## interface between rhenium(0001) and lithium fluoride (001)
ML-r2SCAN+rVV10 with HSE06 band edges results
electron Schottky barrier: 6.38 eV

## Au(111) on CaF2(111) (fluorite structure)
ML-r2SCAN+rVV10 with HSE06 band edges results
electron Schottky barrier: 4.79 eV

## interface between titanium(0001) and La-ended lanthanum oxyorthosilicate (010)
ML-r2SCAN+rVV10 with HSE06 band edges results
electron Schottky barrier: 1.55 eV

## interface between tungsten(110) and calcium zirconate (001)
ML-r2SCAN+rVV10 with HSE06 band edges results
electron Schottky barrier: 1.39 eV

## interface between beryllium(0001) and tungsten trioxide (010)
ML-r2SCAN+rVV10 with HSE06 band edges results
electron Schottky barrier: -0.04 eV

## interface between nickel(001) and aluminum nitride (10−10)
ML-r2SCAN+rVV10 with HSE06 band edges results
electron Schottky barrier: 3.22 eV

## interface between tantalum(110) and calcium carbonate (10−14)
ML-r2SCAN+rVV10 with HSE06 band edges results
electron Schottky barrier: 2.81 eV

## interface between titanium aluminide (101) and tantalum pentoxide (110)
ML-r2SCAN+rVV10 with HSE06 band edges results
electron Schottky barrier: 0.75 eV

## interface between calcium(111) and potassium magnesium fluoride (110)
ML-r2SCAN+rVV10 with HSE06 band edges results
electron Schottky barrier: 1.91 eV

## interface between silver(001) and ZrO2-ended barium zirconate (001)
ML-r2SCAN+rVV10 with HSE06 band edges results
electron Schottky barrier: 1.64 eV

## V(110) on YOF(0001) (rhombohedral oxyfluoride structure)
ML-r2SCAN+rVV10 with HSE06 band edges results
electron Schottky barrier: 2.23 eV

## Ta(110) on Sn-ended SrSnO3(010) (orthorhombic perovskite structure)
ML-r2SCAN+rVV10 with HSE06 band edges results
electron Schottky barrier: 0.15 eV

## Rh(001) on LaPO4(001) (monazite structure)
ML-r2SCAN+rVV10 with HSE06 band edges results
electron Schottky barrier: 3.69 eV

## interface between molybdenum(110) and yttrium orthoaluminate (010)
ML-r2SCAN+rVV10 with HSE06 band edges results
electron Schottky barrier: 3.52 eV

## interface between indium(101) and Al2SiO5(001)
ML-r2SCAN+rVV10 with HSE06 band edges results
electron Schottky barrier: 3.14 eV

## interface between cobalt aluminide (110) and barium sulfate (100)
ML-r2SCAN+rVV10 with HSE06 band edges results
electron Schottky barrier: 3.21 eV

## interface between iridium(001) and zinc blende-structured boron nitride (110)
ML-r2SCAN+rVV10 with HSE06 band edges results
electron Schottky barrier: 3.45 eV

## interface between AgMg(110) and lead tungstate (101)
ML-r2SCAN+rVV10 with HSE06 band edges results
electron Schottky barrier: 1.18 eV

## Pb(111) on La2SiO5(−101) (X1 oxyorthosilicate structure)
ML-r2SCAN+rVV10 with HSE06 band edges results
electron Schottky barrier: 2.78 eV

## interface between copper(001) and potassium tantalate (110)
ML-r2SCAN+rVV10 with HSE06 band edges results
electron Schottky barrier: -0.38 eV

## interface between copper(111) and yttrium tantalate (010)
ML-r2SCAN+rVV10 with HSE06 band edges results
electron Schottky barrier: 1.19 eV

## interface between hafnium(0001) and yttrium tantalate (−111)
ML-r2SCAN+rVV10 with HSE06 band edges results
electron Schottky barrier: 1.23 eV

## Cu(111) on CaWO4(001) (scheelite structure)
ML-r2SCAN+rVV10 with HSE06 band edges results
electron Schottky barrier: 1.21 eV

## In(101) on SrMoO4(112) (scheelite structure)
ML-r2SCAN+rVV10 with HSE06 band edges results
electron Schottky barrier: 0.86 eV